Machine-learning estimates, not calculations

ML-estimated r2SCAN+rVV10 gives Fe (110) on Ti-terminated Ti3SiC2 (0001) (remark: this method has passed no lab check, and failed one on pairs that react) an ideal work of separation (W_sep) of 4.7 J m⁻².
ML-estimated r2SCAN+rVV10 predicts that cubic VN (100) on cubic LuMg (110) has a separation work of 2.6 J m⁻².
ML-estimated r2SCAN+rVV10 gives hexagonal Re (10-10) on α-Ga (001) a separation work of 3.5 J m⁻².
ML-estimated r2SCAN+rVV10 predicts that orthorhombic TiSi (210) on orthorhombic Sr3GeO (010) (remark: this method failed a lab check: work of separation) has a separation work of 1.4 J m⁻².
ML-estimated r2SCAN+rVV10 predicts that orthorhombic Ti6Ge5 (010) on rhombohedral NaTmS2 (10-14) (remark: this method failed a lab check: work of separation) has a separation work of 1.1 J m⁻².
ML-estimated r2SCAN+rVV10 predicts that full-Heusler Co2FeAl (111) on cubic ZrOS (100) (remark: this method failed a lab check: work of separation) has a separation work of 2.3 J m⁻².
ML-estimated r2SCAN+rVV10 gives monoclinic Zn3Mo2O9 (001) on cubic C (110) a separation work of 1.4 J m⁻².
ML-estimated r2SCAN+rVV10 gives orthorhombic Ag3Sn (100) on hexagonal BN (0001) (remark: this method failed a lab check: work of separation) a separation work of 0.4 J m⁻².